Task: estimate the ML-DFT (r2SCAN) result for a V_Ca⁰ center in intermetallic LaCa₂Pd₂Au₇ (space group R3̄m) (Ca-rich limit).
Answer: ΔEf 2.88 eV

Task: estimate the ML-DFT (r2SCAN) result for a neutral Zr vacancy in Zr2CN (space group P4/mmm) (Zr-rich).
Answer: ΔEf 5.46 eV

Task: estimate the ML-DFT (r2SCAN) result for a V_Nb⁰ center in GaZrNbO₆ (gallium zirconium niobium oxide) (space group I4̄) (Nb-rich limit).
Answer: ΔEf 15.28 eV

Q: What does ML-r2SCAN+U give for a neutral O vacancy in LaMoO3 (space group P21/m) (O-rich)?
A: The ΔEf is 5.39 eV.

Q: What does ML-DFT (r2SCAN) give for a V_Zn⁰ center in intermetallic MnAu₂Zn₅ (space group P6̄2m) (Zn-rich limit)?
A: The ΔEf is 0.49 eV.

Task: estimate the ML-DFT (r2SCAN) result for a V_Ca⁰ center in intermetallic Ti₂Os₃Ca (space group P3̄m1) (Ca-rich limit).
Answer: ΔEf 2.06 eV

Task: estimate the ML-DFT (r2SCAN) result for a V_O⁰ center in yttrium digermanate (space group P2₁) (O-rich limit).
Answer: ΔEf 3.34 eV

Q: What does ML-r2SCAN+rVV10 give for a V_F⁰ center in silver(II) fluorosulfate (space group P1̄) (F-rich limit)?
A: The ΔEf is 3.26 eV.

Task: estimate the ML-DFT (r2SCAN) result for a V_S⁰ center in RbAuS₂ (rubidium gold sulfide) (space group P4/mbm) (S-rich limit).
Answer: ΔEf 1.69 eV

Q: What does ML-DFT (r2SCAN) give for a V_O⁰ center in CaLaZnRuO₆ (space group P2₁) (O-rich limit)?
A: The ΔEf is 3.88 eV.

Task: estimate the ML-DFT (r2SCAN) result for a V_C⁰ center in Ca₂₁Te₇H₁₄C₃₇ (space group Cmcm) (C-rich limit).
Answer: ΔEf 0.99 eV

Q: What does ML-DFT (r2SCAN) give for a V_O⁰ center in CaAgO₂ (calcium silver oxide) (space group Cmce) (O-rich limit)?
A: The ΔEf is 1.66 eV.